Predictions of a model fitted to DFT.

We ran ML-r²SCAN+rVV10 on KSbTeSe (space group P21/c) (at 300 K) and found that its median lifetime of heat-carrying phonons is 7.1 ps.
When KLa2AlTa2O10 (space group #15) (T/K = 300) is calculated with ML-r²SCAN, the median lifetime of heat-carrying phonons is 7.2 ps.
When CdBeGe2P4 (space group #74) (T/K = 300) is calculated with ML-r²SCAN, the median lifetime of heat-carrying phonons is 72 ps.
We ran ML-r²SCAN on Cs4K2CuTi2O8 (space group #12) (T/K = 300) and found that its median lifetime of heat-carrying phonons is 4.7 ps.
We ran ML-r²SCAN+rVV10 on Ra9Ca6B5P15 (space group Pnma) (at 300 K) and found that its median lifetime of heat-carrying phonons is 16.3 ps.
When KLiS (space group #129) (T/K = 300) is calculated with ML-r²SCAN, the median lifetime of heat-carrying phonons is 5.0 ps.
When Gd2TiO4Te (space group #57) (T/K = 300) is calculated with ML-r²SCAN, the median lifetime of heat-carrying phonons is 8.2 ps.
When BiHfSbO6 (space group P312) (at 300 K) is calculated with ML-r²SCAN+U, the median lifetime of heat-carrying phonons is 5.2 ps.
When Ba6TeSe2S3 (space group C2/m) (at 300 K) is calculated with ML-r²SCAN+rVV10, the median lifetime of heat-carrying phonons is 19.7 ps.
When La14GdMg7In3Ru7O48 (space group #139) (T/K = 300) is calculated with ML-r²SCAN, the median lifetime of heat-carrying phonons is 16.3 ps.
We ran ML-r²SCAN on BaGaF5 (space group #57) (T/K = 300) and found that its median lifetime of heat-carrying phonons is 3.71 ps.
We ran ML-r²SCAN on YTlN2 (space group #166) (T/K = 300) and found that its median lifetime of heat-carrying phonons is 6.6 ps.
We ran ML-r²SCAN+U on LaTa2Mn4V3O17 (space group P1) (at 300 K) and found that its median lifetime of heat-carrying phonons is 8.6 ps.
When cadmium sulfate (CdSO4) (space group #88) (T/K = 300) is calculated with ML-r²SCAN, the median lifetime of heat-carrying phonons is 2.53 ps.
When Sn3TeS8 (space group #166) (T/K = 300) is calculated with ML-r²SCAN+rVV10, the median lifetime of heat-carrying phonons is 21.5 ps.
When LiClO4 (space group Cmcm) (at 300 K) is calculated with ML-r²SCAN, the median lifetime of heat-carrying phonons is 2.24 ps.
When GdZr2O4 (space group #37) (T/K = 300) is calculated with ML-r²SCAN, the median lifetime of heat-carrying phonons is 18.7 ps.
When CdCN3H6I3 (space group #9) (T/K = 300) is calculated with ML-r²SCAN, the median lifetime of heat-carrying phonons is 6.5 ps.
When K2PuZn2Hg2S5O2 (space group #4) (T/K = 300) is calculated with ML-r²SCAN, the median lifetime of heat-carrying phonons is 9.6 ps.
When ScAsS4 (space group #141) (T/K = 300) is calculated with ML-r²SCAN, the median lifetime of heat-carrying phonons is 8.0 ps.
When TlRh5S8 (space group #2) (T/K = 300) is calculated with ML-r²SCAN, the median lifetime of heat-carrying phonons is 3.08 ps.
When AcWO4Cl (space group #14) (T/K = 300) is calculated with ML-r²SCAN, the median lifetime of heat-carrying phonons is 5.1 ps.
When LaScSe3 (space group #185) (T/K = 300) is calculated with ML-r²SCAN, the median lifetime of heat-carrying phonons is 6.9 ps.
When Sm2ZrO5 (space group #62) (T/K = 300) is calculated with ML-r²SCAN, the median lifetime of heat-carrying phonons is 17.1 ps.
When HfP2S7 (space group #70) (T/K = 300) is calculated with ML-r²SCAN+rVV10, the median lifetime of heat-carrying phonons is 24.0 ps.
When Sr2Ca7F18 (space group P-1) (at 300 K) is calculated with ML-r²SCAN+U, the median lifetime of heat-carrying phonons is 4.16 ps.
We ran ML-r²SCAN on ruthenium monosilicide (RuSi) (space group #198) (T/K = 300) and found that its median lifetime of heat-carrying phonons is 14.2 ps.
When dysprosium oxytelluride (Dy2O2Te) (space group #194) (T/K = 300) is calculated with ML-r²SCAN, the median lifetime of heat-carrying phonons is 16.1 ps.
We ran ML-r²SCAN on SrZnMg2(BO3)2F2 (space group #147) (T/K = 300) and found that its median lifetime of heat-carrying phonons is 2.78 ps.
We ran ML-r²SCAN on BaSrCa2F8 (space group #82) (T/K = 300) and found that its median lifetime of heat-carrying phonons is 3.26 ps.
We ran ML-r²SCAN+U on Ti2MnCrP7O23 (space group P-1) (at 300 K) and found that its median lifetime of heat-carrying phonons is 3.48 ps.
We ran ML-r²SCAN on Ca2TeO5 (space group C2/c) (at 300 K) and found that its median lifetime of heat-carrying phonons is 7.2 ps.